Approximate values from a learned model for possibly hypothetical materials.

A neutral V vacancy in CaYNbVO6 (Pc) (V-rich) was studied in ML-r2SCAN+U, where its E_form equals 1.55 eV.
Within ML-DFT-r2SCAN, a neutral Pt vacancy in Al5Ag2Pt6Au22 (P42/nnm) (Pt-rich) is found to have an E_form of 0.59 eV.
A neutral O vacancy in Mg30AlSnO32 (P4/mmm) (O-rich) was studied in ML-DFT-r2SCAN, where its E_form equals 5.75 eV.
Within ML-r2SCAN+rVV10, a neutral Ta-site vacancy (V_Ta) in S4H8Ta2O3 (P2_1/c, monoclinic) (Ta-rich) is found to have an E_form of 5.13 eV.
Within ML-DFT-r2SCAN, a neutral Pd-site vacancy (V_Pd) in YPdAl4 (Cmcm, orthorhombic) (Pd-rich) is found to have an E_form of 2.99 eV.
Within ML-r2SCAN+rVV10, a neutral Sb vacancy in InGa6Si6Sb7 (C2) (Sb-rich) is found to have an E_form of 2.72 eV.
Within ML-DFT-r2SCAN, a neutral Mg vacancy in K4MgU3O12 (Im-3m) (Mg-rich) is found to have an E_form of 8.93 eV.
A neutral Fe-site vacancy (V_Fe) in FeAl2Se3S (P1, triclinic) (Fe-rich) was studied in ML-r2SCAN+rVV10, where its E_form equals 1.58 eV.
Within ML-r2SCAN+rVV10, a neutral Si-site vacancy (V_Si) in Ba3Si2P4 (C2/c, monoclinic) (Si-rich) is found to have an E_form of 2.28 eV.
Within ML-r2SCAN+rVV10, a neutral F-site vacancy (V_F) in C9H17NF6 (P2_1, monoclinic) (F-rich) is found to have an E_form of 4.43 eV.
A neutral Dy vacancy in DyMoO4Cl (C2/m) (Dy-rich) was studied in ML-DFT-r2SCAN, where its E_form equals 14.04 eV.
A neutral Sb vacancy in Ba2Zn2Sb2O (P63/mmc) (Sb-rich) was studied in ML-r2SCAN+rVV10, where its E_form equals 3.23 eV.
A neutral Sn-site vacancy (V_Sn) in Y4SnTe3 (P422, tetragonal) (Sn-rich) was studied in ML-r2SCAN+rVV10, where its E_form equals 3.20 eV.
Within ML-DFT-r2SCAN, a neutral N-site vacancy (V_N) in Ca3Ti2MnInN4 (Cccm, orthorhombic) (N-rich) is found to have an E_form of 3.66 eV.
Within ML-r2SCAN+rVV10, a neutral Ag-site vacancy (V_Ag) in AgMn2InSe4 (I-42m, tetragonal) (Ag-rich) is found to have an E_form of 1.01 eV.
Within ML-DFT-r2SCAN, a neutral Ca vacancy in CaY2Ni7P4 (C2/m) (Ca-rich) is found to have an E_form of 3.18 eV.